Q: What does ML-r²SCAN give for Pt3Ca on top of a-HfSiO4 (remark: a learned potential made the glass)?
A: The work of separation W_sep without relaxation is 1.5 J/m^2.

Q: What does ML-PBEsol with spin–orbit coupling give for Ca3La2Ir14W21 in P-31m?
A: The electrical resistivity at 300 K is 84 uOhm cm.